* Si7Se4S10 (space group I4/mmm): ML-r2SCAN+rVV10 estimated E_gap 2.6 eV